Estimated by a model fitted to DFT

tetragonal TiAl(001)/tetragonal Si₃Ge(112) [diamond structure (110)] by ML-r2SCAN+rVV10 (remark: this method failed a lab check: work of separation) → W_sep 4.1 J/m2
P63/mmc Cr2AlC(0001) on Pnma LaBO3(011) by ML-r2SCAN+rVV10 (remark: this method failed a lab check: work of separation) → W_sep 0.8 J/m2